* Na3SbO(PO4)2 (P212121): ML-r2SCAN shifted to the HSE06 gap birefringence at 589 nm 0.019
* WAs5O15 (P321): ML-r2SCAN+U+rVV10 shifted to the HSE06 gap birefringence at 589 nm 0.10
* EuSnSbO6 (P312): ML-r2SCAN shifted to the HSE06 gap birefringence at 589 nm 0.04
* CsRbMgSn (Amm2): ML-r2SCAN shifted to the HSE06 gap birefringence at 589 nm 1.2
* BiCuNiF6 (P4_2nm): ML-r2SCAN shifted to the HSE06 gap birefringence at 589 nm 0.13
* Na2LiVBr6 (R3): ML-r2SCAN+U shifted to the HSE06 gap birefringence at 589 nm 0.016
* AlMoO4 (Cmmm): ML-r2SCAN+U shifted to the HSE06 gap birefringence at 589 nm 0.5
* CaInAsS (R3m): ML-r2SCAN+rVV10 shifted to the HSE06 gap birefringence at 589 nm 0.3